Estimates for ideal, clean interfaces

{"formula": "hexagonal ScB2(0001)/rhombohedral MgPdF6(01-12) interface", "xc": "ML-estimated r²SCAN+rVV10", "remark": "this method failed a lab check: work of separation", "ideal work of separation (W_sep) [J/m²]": 8.64}
{"formula": "hexagonal Dy(0001)/4H SiC(10-10) interface", "xc": "ML-estimated r²SCAN+rVV10", "remark": "this method failed a lab check: work of separation", "ideal work of separation (W_sep) [J/m²]": 3.85}
{"formula": "Cmcm TaB(001) on Pm-3m BaSnO3(100)", "xc": "ML-estimated r²SCAN+rVV10", "remark": "this method failed a lab check: work of separation", "ideal work of separation (W_sep) [J/m²]": 3.16}
{"formula": "rock-salt LiF(100)/tetragonal Ba2CaWO6(001) interface", "xc": "ML-estimated r²SCAN+rVV10", "ideal work of separation (W_sep) [J/m²]": 0.62}
{"formula": "hexagonal TaSi2(0001)/hexagonal LaSeF(10-14) interface", "xc": "ML-estimated r²SCAN+rVV10", "remark": "this method failed a lab check: work of separation", "ideal work of separation (W_sep) [J/m²]": 1.34}
{"formula": "cubic BaNbO3(100)/cubic Ge(110) interface", "xc": "ML-estimated r²SCAN+rVV10", "remark": "this method failed a lab check: work of separation", "ideal work of separation (W_sep) [J/m²]": 1.31}
{"formula": "orthorhombic Nb5B6(010)/trigonal SnS2(0001) interface", "xc": "ML-estimated r²SCAN+rVV10", "remark": "this method failed a lab check: work of separation", "ideal work of separation (W_sep) [J/m²]": 3.3}
{"formula": "cubic InSb(110)/tetragonal AgGaSe2(101) interface", "xc": "ML-estimated r²SCAN+rVV10", "ideal work of separation (W_sep) [J/m²]": 0.59}
{"formula": "hexagonal PtSb(10-11)/CrB-type TaB(001) interface", "xc": "ML-estimated r²SCAN+rVV10", "ideal work of separation (W_sep) [J/m²]": 3.7}
{"formula": "hexagonal LaGa2(10-12)/hexagonal Mn5Ge3(10-10) interface", "xc": "ML-estimated r²SCAN+rVV10", "ideal work of separation (W_sep) [J/m²]": 2.08}
{"formula": "cubic Co2MnSi(111)/rhombohedral NaTmS2(0001) interface", "xc": "ML-estimated r²SCAN+rVV10", "remark": "this method failed a lab check: work of separation", "ideal work of separation (W_sep) [J/m²]": 1.36}
{"formula": "cubic YPt3(111)/β-K2SO4(100) interface", "xc": "ML-estimated r²SCAN+rVV10", "remark": "this method failed a lab check: work of separation", "ideal work of separation (W_sep) [J/m²]": 0.86}